| Compound | Symmetry | Case | Method | Formation energy [eV] |
|---|---|---|---|---|
| Ti2Ge3Si | C2221 | neutral Ti vacancy, Ti-rich | ML-DFT-r2SCAN | 3.42 |
| GeLi3Sb3Te7 | R3 | V_Te^0, Te-rich limit | ML-DFT-r2SCAN | 1.45 |
| ordered Zr2In0.5Ga0.5N | P-6m2 | V_N^0, N-rich limit | ML-DFT-r2SCAN | 4.55 |
| C3GeN3Sc8Ti | P6_3/mmc | V_Ge^0, Ge-rich limit | ML-DFT-r2SCAN | 2.17 |
| InLuO3 | P4_2/m | V_O^0, O-rich limit | ML-DFT-r2SCAN | 4.35 |
| B6Nb2Sb | R3 | V_Nb^0, Nb-rich limit | ML-DFT-r2SCAN | 2.89 |
| Sc7Fe2Te2 | Imm2 | neutral Sc vacancy, Sc-rich | ML-DFT-r2SCAN | 1.39 |
| BiIn4Se3 | I4/mmm | neutral In vacancy, In-rich | ML-r²SCAN+rVV10 | 0.19 |